These calculated values have been blurred a little, so none is exact.

According to approximate HSE06, the transition level above valence band (0/-1) for C on S's site next to Ti on Mo's site in 2H-MoS2 (P63/mmc) equals about 0.77 eV.
The entry for a sulfur substitutional on oxygen complexed with a nitrogen substitutional on oxygen (SO–NO) in alpha-quartz SiO2 (P3221) records the approximate HSE06 transition level above valence band (0/-1) as about 3.30 eV.
Applied to a magnesium substitutional on silicon complexed with a gallium substitutional on silicon (MgSi–GaSi) in 4H-SiC (P63mc), approximate HSE06 gives the transition level above valence band (-2/-3) as 1.99 eV.
The table lists the approximate r2SCAN transition level above valence band (0/-1) for a magnesium substitutional on gallium complexed with an iron substitutional on gallium (MgGa–FeGa) in β-Ga2O3 as 0.93 eV.
The approximate PBE0 prediction for the transition level above valence band (+2/+1) of an aluminum vacancy complexed with a zirconium substitutional on aluminum (VAl–ZrAl) in 2H-AlN is 0.23 eV.
Using approximate HSE06, we find that the transition level above valence band (+1/-1) for hydrogen at an interstitial site complexed with a carbon substitutional on oxygen (H_i–C_O) in ordered Hf0.5Zr0.5O2 (Pc, an ordered alloy) is about 3.0 eV.
The approximate r2SCAN number for the transition level above valence band (+1/-1) of a native gallium interstitial complexed with a carbon substitutional on oxygen (Ga_i–C_O) in beta-Ga2O3 (C2/m) (remark: at or just beyond a band edge in HSE06) is about 2.86 eV.
If approximate HSE06 is used for a molybdenum vacancy complexed with a nitrogen substitutional on sulfur (VMo–NS) in molybdenite (MoS2) (P63/mmc) (remark: N_S–v_Mo(-1) can rearrange into a lower defect; N_S–v_Mo can rearrange into a lower defect), the resulting transition level above valence band (0/-1) is 0.59 eV.
Checked the approximate HSE06 transition level above valence band (0/-1) for a beryllium substitutional on gallium complexed with a beryllium substitutional on gallium (BeGa–BeGa) in monoclinic Ga2O3 and got 1.01 eV.
The transition level above valence band (+1/0) that approximate PBE0 assigns to a zinc substitutional on gallium complexed with a tin substitutional on gallium (ZnGa–SnGa) in beta-Ga2O3 (C2/m) is about 1.20 eV.
